* DyTh6Ge6 (space group P6/mmm, #191): ML-r²SCAN small-sphere absorption in water over the 400–700 nm range 13.1 μm²/μm³
* Sr3Co (space group Pnma, #62): ML-r²SCAN small-sphere absorption in water over the 400–700 nm range 35.2 μm²/μm³
* Y3AsS (space group P21/m, #11): ML-r²SCAN small-sphere absorption in water over the 400–700 nm range 19.4 μm²/μm³
* Zn6PtIn3 (space group Pnnm): ML-r²SCAN small-sphere absorption in water over the 400–700 nm range 8.47 μm²/μm³
* Y6Al9Ga18SnBi2 (space group P4/mmm, #123): ML-r²SCAN small-sphere absorption in water over the 400–700 nm range 8.57 μm²/μm³
* Y2Ru5Sn4 (space group Fmmm, #69): ML-r²SCAN small-sphere absorption in water over the 400–700 nm range 15.7 μm²/μm³
* Ba4Y3In4 (space group Immm): ML-r²SCAN small-sphere absorption in water over the 400–700 nm range 22.4 μm²/μm³
* Sr6AlNiAs4Pd10 (space group C2/m): ML-r²SCAN small-sphere absorption in water over the 400–700 nm range 22.0 μm²/μm³
* Y2FeO2 (space group I4/mmm, #139): ML-r²SCAN small-sphere absorption in water over the 400–700 nm range 20.9 μm²/μm³
* YNb2Mn (space group Immm, #71): ML-r²SCAN small-sphere absorption in water over the 400–700 nm range 13.2 μm²/μm³
* YZrRh2 (space group Amm2): ML-r²SCAN small-sphere absorption in water over the 400–700 nm range 13.5 μm²/μm³
* Au2AgIn (space group Pmmn, #59): ML-r²SCAN small-sphere absorption in water over the 400–700 nm range 19.4 μm²/μm³